At the ML-r2SCAN meta-GGA level, Ca3FeIn3Si2 (P-62m) shows a B of 59 GPa.